Surrogate-model predictions

With ML-r2SCAN, we obtain for the vanadium–vacancy pair moving on the Si sublattice in 3C-SiC (space group F-43m, cubic) (charge state -2) a migration barrier of 3.79 eV.

Calculations on the W-Hf pair (W_{Hf}–Hf_{i}) in monoclinic HfO2 with ML-predicted HSE06 yield a binding energy of the complex for (W_{Hf}-Hf_{i})^+6 from W_{Hf}^+2 + Hf_{i}^+4 (positive means attraction) of -1.47 eV.